CsAgO(110) (I4/m)/CdSiAs$_{2}$(110) (I-42d) interface / ML-r2SCAN+rVV10 with HSE06 band edges / valence offset (film less substrate): -0.20 eV
KF(100) (Fm-3m)/K$_{2}$S$_{3}$(100) (Cmc2$_{1}$) interface / ML-r2SCAN+rVV10 with HSE06 band edges / valence offset (film less substrate): -2.99 eV
Cu$_{3}$NbS$_{4}$(110) (P-43m)/WSe$_{2}$(0001) (P6$_{3}$/mmc) interface / ML-r2SCAN+rVV10 with HSE06 band edges / valence offset (film less substrate): 0.04 eV
CaCl$_{2}$(100) (Pnnm)/AlAs(110) (F-43m) interface / ML-r2SCAN+rVV10 with HSE06 band edges / valence offset (film less substrate): -3.28 eV
TiO$_{2}$(110) (P4$_{2}$/mnm)/AlInN$_{2}$(100) (Pmc2$_{1}$) [wurtzite (11-20)] interface / ML-r2SCAN+rVV10 with HSE06 band edges / valence offset (film less substrate): -1.27 eV
Sr$_{3}$V$_{2}$O$_{8}$(0001) (R-3m)/SnNb$_{2}$O$_{6}$(100) (C2/c) interface / ML-r2SCAN+rVV10 with HSE06 band edges / valence offset (film less substrate): -1.46 eV
Mg$_{2}$Si(111) (Fm-3m)/ZnAs$_{2}$(100) (P2$_{1}$/c) interface / ML-r2SCAN+rVV10 with HSE06 band edges / valence offset (film less substrate): 0.09 eV
Pmn21 Ag3AsS4(110) on I4mm Pb2ZrTiO6(110) [perovskite (100)] / ML-r2SCAN+rVV10 with HSE06 band edges / valence offset (film less substrate): 0.28 eV
Fm-3m SrTe(100) on Fm-3m HfO2(111) / ML-r2SCAN+rVV10 with HSE06 band edges / valence offset (film less substrate): 3.08 eV
Ga$_{2}$O$_{3}$(100) (C2/m)/BaF$_{2}$(110) (Fm-3m) interface, fit 2 / ML-r2SCAN+rVV10 with HSE06 band edges / valence offset (film less substrate): 1.80 eV
As$_{2}$Se$_{3}$(010) (P2$_{1}$/c)/Ga$_{2}$AsP(100) (P-4m2) [zincblende (110)] interface / ML-r2SCAN+rVV10 with HSE06 band edges / valence offset (film less substrate): -0.67 eV
Sr$_{2}$In$_{2}$O$_{5}$(100) (Ima2)/AgInTe$_{2}$(001) (I-42d) interface / ML-r2SCAN+rVV10 with HSE06 band edges / valence offset (film less substrate): -0.93 eV
LiC(011) (Immm)/CuGaSe$_{2}$(110) (I-42d) interface / ML-r2SCAN+rVV10 with HSE06 band edges / valence offset (film less substrate): -2.63 eV
Fd-3m Si(111) on P21/c TaON(100) / ML-r2SCAN+rVV10 with HSE06 band edges / valence offset (film less substrate): 2.28 eV
ZnS(0001)A (P6$_{3}$mc) [4H polytype]/MgF$_{2}$(100) (P4$_{2}$/mnm) interface / ML-r2SCAN+rVV10 with HSE06 band edges / valence offset (film less substrate): 4.63 eV
GaP(110) (F-43m)/NiO(100) (Fm-3m) interface / ML-r2SCAN+rVV10 with HSE06 band edges / valence offset (film less substrate): 0.46 eV